Estimates for ideal, clean interfaces

ML-estimated r²SCAN+rVV10 predicts that the FePt(001)/Zr2Si(101) interface has a work of separation W_sep of 4.3 J/m^2.